# Output of a DFT surrogate for real and hypothetical materials (not calculations)

compound & theory & remark & effective work function of the metal on the dielectric [eV] \\
\hline
Tc3Pt on a HfO2 substrate & ML-r2SCAN & a learned potential made the glass; this method failed a lab check & 4.30 \\
largely disordered Cu3Zr on a ZrO2 substrate & ML-r2SCAN & a learned potential made the glass; this method failed a lab check & 3.71 \\
crystalline V3MoN4 on a HfSiO4 substrate & ML-r2SCAN & a learned potential made the glass; this method failed a lab check & 4.26 \\
Cu3Hf on an Al2O3 substrate & ML-r2SCAN & a learned potential made the glass; this method failed a lab check & 3.92 \\
Co3Ir on a HfSiO4 substrate & ML-r2SCAN & a learned potential made the glass; this method failed a lab check & 4.63 \\
crystalline Cr3Cu on a ZrO2 substrate, interfacial oxygen 7 nm⁻² & ML-r2SCAN & a learned potential made the glass; this method failed a lab check & 4.54 \\
crystalline HfNbC2 on amorphous HfO2 & ML-r2SCAN & a learned potential made the glass; this method failed a lab check & 4.02 \\
crystalline Cr3Pt on a HfO2 substrate & ML-r2SCAN & a learned potential made the glass; this method failed a lab check & 4.26 \\